Rough figures, taken from calculations and perturbed at random.

Checked the approximate r2SCAN grain boundary segregation energy per defect for a Σ5(210) grain boundary in Cu, second form, with C in hole 1, in a 2-fold cell and got -1.08 eV.
Our approximate r2SCAN (Ansatz) estimate of the grain boundary segregation energy per defect for the Co Σ9(221) GB with interstitial S at site 1 is -0.65 eV.
With exchange and correlation described by approximate r2SCAN, the grain boundary segregation energy per defect for a Σ19(116) grain boundary in Cu, second form, with C in hole 3 and C for its roomy atom and its tight atom taken out is -1.15 eV.
Approximate r2SCAN grain boundary segregation energy per defect for the C-doped Ir Σ3(111) GB (substitution at the open site): -0.80 eV.
Modelling a Σ11(332) GB in Cu with interstitial O (site 2) and substitutional S (compressed site) with approximate r2SCAN (Ansatz, relaxing), one finds that the grain boundary segregation energy per defect is about -0.4 eV.
Modelling the Cu Σ5(210) GB with three O interstitials (sites 1, 2 and 3) with approximate r2SCAN (VASP, on a learned potential's structure, cutoff ev: 450, mesh ang: 32), one finds that the grain boundary segregation energy per defect is -1.17 eV.
Result for the S-doped Cu Σ27(115) grain boundary (compact substitutional site), approximate r2SCAN (VASP, on a learned potential's structure, cutoff ev: 450, mesh ang: 32) level, grain boundary segregation energy per defect: about -0.6 eV.
For reference, the approximate LDA (Quantum ESPRESSO, on a learned potential's structure, mesh ang: 32) grain boundary segregation energy per defect for a (10-11) grain boundary in Ru with S for its tight atom is about -1.24 eV.
Next is the Cu Σ3(110) twist GB containing a monovacancy on the large-volume site, where approximate r2SCAN (VASP, on a learned potential's structure, cutoff ev: 450, mesh ang: 32) puts the grain boundary segregation energy per defect at -0.08 eV.
Applied to the second configuration of the Σ9(114) grain boundary in tungsten with chlorine substituted at the large-volume site, approximate HSE06 (Ansatz, on a learned potential's structure, coarse mesh) gives the grain boundary segregation energy per defect as about -2.5 eV.
According to approximate r2SCAN, the grain boundary segregation energy per defect for the Cu Σ11(113) GB (4× supercell) with S substituted at its most open site equals about 0.11 eV.
